Approximate values from a learned model for real and hypothetical materials (not first-principles results):

When the molybdenum hafnium nitride Mo₃HfN₄ (Cmmm) is calculated with ML-DFT-r2SCAN, the phonon contribution to the Helmholtz free energy (T = 100 K) is 61.7 meV/atom. We ran ML-r2SCAN+rVV10 on Al4FeCuAgTe8Au (Pmn21) and found that its phonon contribution to the Helmholtz free energy (T = 100 K) is 19.5 meV/atom. When K₂Cu₂CoO₂S₂ (P2₁) is calculated with ML-DFT-r2SCAN, the phonon contribution to the Helmholtz free energy (T = 100 K) is 37.0 meV/atom. We ran ML-r2SCAN+U on the magnesium niobium oxide Mg₄Nb₂O₉ (Pbcn) and found that its phonon contribution to the Helmholtz free energy (T = 100 K) is 71.7 meV/atom. When SrAlSiO4F (C2/c) is calculated with ML-DFT-r2SCAN, the phonon contribution to the Helmholtz free energy (T = 100 K) is 81.9 meV/atom. We ran ML-DFT-r2SCAN on C₁₄H₁₆O₂Pd (C222₁) and found that its phonon contribution to the Helmholtz free energy (T = 100 K) is 207.0 meV/atom. We ran ML-DFT-r2SCAN on the barium aluminum lead oxide BaAl₂PbO₅ (P4/mbm) and found that its phonon contribution to the Helmholtz free energy (T = 100 K) is 65.1 meV/atom. When La₄MnOS₆ (P6₃mc) is calculated with ML-DFT-r2SCAN, the phonon contribution to the Helmholtz free energy (T = 100 K) is 28.4 meV/atom. When LiRhS2 (P21/m) is calculated with ML-DFT-r2SCAN, the phonon contribution to the Helmholtz free energy (T = 100 K) is 44.6 meV/atom. We ran ML-DFT-r2SCAN on Y3CsO6 (I-4m2) and found that its phonon contribution to the Helmholtz free energy (T = 100 K) is 51.0 meV/atom. We ran ML-DFT-r2SCAN on Cd₂SiAs₄ (Pnma) and found that its phonon contribution to the Helmholtz free energy (T = 100 K) is 25.2 meV/atom. We ran ML-DFT-r2SCAN on CaAl₇Zn₈Cu₇S₂₃ (Cm) and found that its phonon contribution to the Helmholtz free energy (T = 100 K) is 39.7 meV/atom. When ordered Ti₀.₇₅Zr₀.₂₅N (R3) is calculated with ML-DFT-r2SCAN, the phonon contribution to the Helmholtz free energy (T = 100 K) is 69.2 meV/atom. When the magnesium molybdenum oxide Mg₃Mo₂O₇ (Amm2) is calculated with ML-r2SCAN+U, the phonon contribution to the Helmholtz free energy (T = 100 K) is 70.6 meV/atom. We ran ML-r2SCAN+rVV10 on AgAlSiTe₄ (I4̄) and found that its phonon contribution to the Helmholtz free energy (T = 100 K) is 20.8 meV/atom. When NaSb5S8 (F-43m) is calculated with ML-r2SCAN+rVV10, the phonon contribution to the Helmholtz free energy (T = 100 K) is 23.1 meV/atom. We ran ML-r2SCAN+rVV10 on the yttrium indium hafnium telluride Y₃In₃HfTe₈ (R3̄m) and found that its phonon contribution to the Helmholtz free energy (T = 100 K) is 7.9 meV/atom. We ran ML-r2SCAN+rVV10 on K3NaHgAs2 (R-3m) and found that its phonon contribution to the Helmholtz free energy (T = 100 K) is 11.0 meV/atom. We ran ML-DFT-r2SCAN on ordered Mg₂Sn₀.₅Si₀.₅ (R3̄m) and found that its phonon contribution to the Helmholtz free energy (T = 100 K) is 33.2 meV/atom. When the magnesium beryllium tin arsenide MgBeSn₂As₄ (I4̄) is calculated with ML-r2SCAN+rVV10, the phonon contribution to the Helmholtz free energy (T = 100 K) is 33.5 meV/atom. When ordered ScAl₀.₈₇₅In₀.₁₂₅ (P1̄) is calculated with ML-DFT-r2SCAN, the phonon contribution to the Helmholtz free energy (T = 100 K) is 36.3 meV/atom. When Lu₂Bi₃As₅O₂₀ (P3m1) is calculated with ML-DFT-r2SCAN, the phonon contribution to the Helmholtz free energy (T = 100 K) is 65.5 meV/atom. We ran ML-r2SCAN+U on Ni₄As₂O₉ (Cccm) and found that its phonon contribution to the Helmholtz free energy (T = 100 K) is 72.4 meV/atom. We ran ML-r2SCAN+U on the silver calcium cadmium fluoride AgCaCd₂F₈ (Amm2) and found that its phonon contribution to the Helmholtz free energy (T = 100 K) is 38.1 meV/atom.